Calculated results with some random noise added

Formula & Symmetry & Case & Method & Remark & Result \\
\hline
SnO2 & P42/mnm & Li migration by the interstitial mechanism, rutile, charge +1 & approximate r²SCAN & - & migration barrier (along [0 0 1]) 0.3 eV \\
La2O3 & P-3m1 & Co migration by the interstitial mechanism, hexagonal, charge +1, unpaired electrons: 2 & approximate r²SCAN & - & migration barrier (within the (0 0 1) plane) 1.49 eV \\
4H-SiC & - & migration of the O interstitial, net charge 0 & approximate r²SCAN & - & migration barrier (within the (0 0 1) plane) 2.91 eV \\
rock-salt TaC & - & migration of the F interstitial & approximate r²SCAN & - & migration barrier (in all three dimensions) 1.74 eV \\
bulk 2H-WS$_{2}$ & - & migration of the H interstitial, singly negative & approximate r²SCAN & r2SCAN's barrier changed by -0.10 eV from the smaller supercell to the larger, so it may not be converged in the cell's size & migration barrier (within the (0 0 1) plane) 0.03 eV \\
wurtzite BeO & - & vacancy-mediated C diffusion on the O sublattice, doubly negative & approximate r²SCAN & At the highest saddle the closed shell isn't the lowest electronic state & migration barrier (within the (0 0 1) plane) 5.03 eV \\
rock-salt TiC & - & vacancy-mediated Zr diffusion on the Ti sublattice & approximate r²SCAN & The C atoms round a vacancy of Ti can bond to each other in many ways, of which a search meets only some & migration barrier (in all three dimensions) 5.05 eV \\
AlN & - & migration of the Si interstitial, net charge +4 & approximate r²SCAN & r2SCAN's barrier changed by +0.40 eV from the smaller supercell to the larger, so it may not be converged in the cell's size & migration barrier (within the (0 0 1) plane) 2.99 eV \\
tetragonal SrTiO$_{3}$ & - & migration of the B interstitial, triply positive & approximate HSE & - & migration barrier (in all three dimensions) 1.61 eV \\
HfSiO4 & I41/amd & Ag migration by the interstitial mechanism, zircon-type, charge +1 & approximate r²SCAN & - & migration barrier (along [0 0 1]) 0.17 eV \\
hexagonal BN & - & migration of the Na interstitial, singly positive & approximate HSE & - & migration barrier (within the (0 0 1) plane) 0.02 eV \\
zinc-blende ZnS & - & migration of the As interstitial, singly positive & approximate HSE & - & migration barrier (in all three dimensions) 1.05 eV \\
GaN & - & vacancy-mediated S diffusion on the N sublattice, doubly positive & approximate r²SCAN & The guest and the vacancy have formal charges of one sign, so they may repel, and be kept together only by the definition & migration barrier (within the (0 0 1) plane) 4.08 eV \\
GeO2 & P3121 & Li migration by the interstitial mechanism, α-quartz, charge +1 & approximate r²SCAN & - & migration barrier (along [0 0 1]) 0.36 eV \\
Au & Fm-3m & N migration by the interstitial mechanism, fcc & approximate r²SCAN & - & migration barrier (in all three dimensions) 0.86 eV \\
fluorite-type CaF$_{2}$ & - & migration of the Co interstitial, singly positive, unpaired electrons: 2 & approximate r²SCAN & - & migration barrier (in all three dimensions) 1.7 eV \\
zinc-blende BAs & - & migration of the P interstitial, singly negative & approximate r²SCAN & - & migration barrier (in all three dimensions) 1.97 eV \\
Si & - & migration of the Cr interstitial, singly positive, unpaired electrons: 5 & approximate r²SCAN & - & migration barrier (in all three dimensions) 0.77 eV \\